Machine-learning estimates, not calculations

surrogate r2SCAN+rVV10 predicts that Tm(10-10) on WS2(0001) (remark: this method failed a lab check: work of separation) has an interface separation energy of 1.7 J/m^2.
surrogate r2SCAN+rVV10 predicts that Be(10-11) on GaAs(111)A (remark: this method failed a lab check: work of separation) has an interface separation energy of 1.23 J/m^2.
surrogate r2SCAN+rVV10 predicts that Hf5Ge3(10-11) on Ni3S2(21-31) has an interface separation energy of 3.28 J/m^2.
surrogate r2SCAN+rVV10 predicts that R-3m LiRhO2(0001) on Cmcm Ta3N5(001) has an interface separation energy of 2.05 J/m^2.
surrogate r2SCAN+rVV10 gives ZrSi(001) on YNi2(100) an interface separation energy of 3.06 J/m^2.
surrogate r2SCAN+rVV10 predicts that Y2C3(100) on SrNbO3(010) has an interface separation energy of 2.15 J/m^2.
surrogate r2SCAN+rVV10 gives WSi2(110) on Na2O(111) (remark: this method failed a lab check: work of separation) an interface separation energy of 0.58 J/m^2.
surrogate r2SCAN+rVV10 gives Mg2Sn(111) on BaAgSb(0001) an interface separation energy of 0.89 J/m^2.
surrogate r2SCAN+rVV10 predicts that Ta(110) on NiGe(011) has an interface separation energy of 3.7 J/m^2.
surrogate r2SCAN+rVV10 gives K2O(110) on CuGaS2(110) an interface separation energy of 1.36 J/m^2.
surrogate r2SCAN+rVV10 gives Ce(001) on top of AlF3(01−12) (remark: this method failed a lab check: a work of adhesion's change between two substrates) a work of interfacial separation per unit area of 1 J/m^2.
surrogate r2SCAN+rVV10 gives LaNbO4(010) on HfGeTe4(010) an interface separation energy of 0.28 J/m^2.
surrogate r2SCAN+rVV10 gives SrSn(010) on CrB(111) an interface separation energy of 1.43 J/m^2.
surrogate r2SCAN+rVV10 gives IrSi(011) on LaSe(100) an interface separation energy of 2.05 J/m^2.
surrogate r2SCAN+rVV10 gives PdAs2(111) on TlInTe2(100) (remark: this method failed a lab check: work of separation) an interface separation energy of 0.87 J/m^2.
surrogate r2SCAN+rVV10 predicts that NiAl(111) on cubic GeTe(111) (remark: this method failed a lab check: work of separation) has an interface separation energy of 2.27 J/m^2.